Approximate values from a learned model for real and hypothetical materials (not first-principles results)

| compound | symmetry | case | functional | remark | result |
|---|---|---|---|---|---|
| TlSc2GeTe4I15 | P321, No. 150 | - | ML-HSE06 | - | predicted band gap 1.95 eV |
| TlCoB2O6(10-14) surface | R-3, No. 148 | - | ML-r2SCAN | - | adsorption energy of HCOO by r2SCAN -0.62 eV |
| AlAs0.25P0.75/In0.1875Al0.8125As0.0625P0.9375, coherently strained to (001)-oriented GaAs | - | - | ML-HSE06+SOC | this method failed a lab check | hole barrier from the first layer into the second 0.02 eV |
| CdBiNiO6As(100) surface | Pnma, No. 62 | - | ML-r2SCAN | - | surface energy 0.80 J/m² |
| HgZnSi2As4 | I-4 | Si migration by the interstitial mechanism, charge: 1, path: the easiest | ML-r2SCAN+rVV10 on a learned potential's paths | - | migration barrier 0.77 eV |
| Mo2ScYP6O24 | R3c, No. 161 | - | ML-r2SCAN | - | shear modulus 36.0 GPa |
| CrFeNi6Sb3Ir3 | P4/mmm, No. 123 | - | ML-r2SCAN | - | plasma frequency 2.92 eV |
| amorphous Zn43In20Cr20Ga17 oxide | - | - | ML-r2SCAN+rVV10 | a learned potential made the glass | density 5.63 g/cm³ |
| a-InHfWGaOx (In:Hf:W:Ga = 59:28:7:6) | - | - | ML-r2SCAN with HSE06's shift | a learned potential made the glass; this method failed a lab check | predicted Tauc gap 3.40 eV |
| RhBi on ZnO(0001) | - | - | ML-r2SCAN with HSE06 band edges | this method failed a lab check | electron barrier -0.57 eV |
| a-TiGeAlLaOx (Ti:Ge:Al:La = 68:25:4:3) | - | - | ML-r2SCAN+rVV10 | a learned potential made the glass | density 4.04 g/cm³ |
| BaCa2P2O8 | R-3, No. 148 | - | ML-r2SCAN | - | predicted band gap 6.30 eV |
| RuLiK2F6 | P-1, No. 2 | - | ML-r2SCAN, quasi-harmonic to first order | - | mean linear thermal expansion at 300 K by r2SCAN 31.0 10⁻⁶/K |
| Fm-3m NaF(100) on top of P4/nmm LaOF(100), lattice match 2 | - | - | ML-r2SCAN+rVV10 with HSE06 band edges | - | valence offset (film less substrate) -2.75 eV |
| I41/amd LuPO4(110) on Pnma Ca2Sn(100) | - | - | ML-r2SCAN+rVV10 with HSE06 band edges | - | valence offset (film less substrate) -6.33 eV |
| AuMo26 | Im-3m, No. 229 | - | ML-r2SCAN | - | plasma frequency 5.95 eV |
| In2Ba4Te2S5 | P4/mbm, No. 127 | temperature: 300 | ML-r2SCAN | - | mean lattice thermal conductivity with one isotope of each element at 300 K by the Boltzmann equation in r2SCAN 1.28 W/(m K) |
| CrGe | C2/m, No. 12 | - | ML-r2SCAN | without LO-TO splitting | highest zone-center phonon frequency 305 cm⁻¹ |
| CuLa3SiSe7 | P63, No. 173 | Ce substituting for La, in the growth environment that most promotes this defect | ML-r2SCAN+rVV10 with HSE06 band edges | further charges may be stable | formation energy with Fermi level in mid gap 0.19 eV |
| KCu(CO3)F | Pmc21 | - | ML-r2SCAN | - | hole mass 2.00 m_e |
| HgK2GeS4 | I-42m, No. 121 | absolute temperature 300 K | ML-r2SCAN+rVV10 | - | isotopically pure lattice thermal conductivity 1.14 W/(m K) |
| a-Pt–H (85 at.% Pt and 15 at.% H, density 2.046 g/cm³) | - | - | ML-r2SCAN+rVV10 | a learned potential made the glass | Young's modulus 97 GPa |
| OsV15Si16 | P-4m2, No. 115 | - | ML-r2SCAN | - | bulk modulus 206 GPa |
| amorphous Fe–Ni–B alloy (50 at.% Fe, 24 at.% Ni and 26 at.% B) | - | - | ML-r2SCAN | a learned potential made the glass; the modulus is about 15% above a fully relaxed glass's | Young's modulus 174 GPa |
| Si5PtB4 | P-6m2 | - | ML-r2SCAN | - | shear modulus 91 GPa |
| Li2In2W3TeO16 | P-1 | - | ML-r2SCAN | - | shear modulus 59 GPa |
| ordered Mg0.5Zn0.5Ru | I4/mmm, No. 139 | - | ML-r2SCAN | - | predicted band gap 0.00 eV |
| TiN(001)–B-terminated ScB2(0001) interface | - | - | ML-r2SCAN+rVV10 | this method failed a lab check | work of separation 3.28 J/m² |
| single-layer TiS3 contacted by Ca2N | - | - | ML-r2SCAN+rVV10 with HSE06 band edges | this method failed a lab check | electron barrier 0.13 eV |
| Pt9Ca2Ba | R-3m, No. 166 | interchange of one Pt atom and one Ba atom, charge: 0 | ML-r2SCAN | - | energy to exchange two nearby atoms 3.95 eV |
| Ni8ZrBaB2 | P6/mmm, No. 191 | - | ML-r2SCAN | - | plasma frequency 2.95 eV |
| monolayer SnSe2 on NbS2 | - | - | ML-r2SCAN+rVV10 with HSE06 band edges | this method failed a lab check | electron barrier 0.98 eV |